Crystal; Space group; Case; Method; Remark; Formation energy of the defect with the Fermi level at mid-gap, under growth conditions that favour it [eV]
F2HNa; P4/mbm; holmium dopant on a sodium site; an ML model of the study of a defect (r2SCAN, against HSE06's band edges); further charges may be stable; 1.76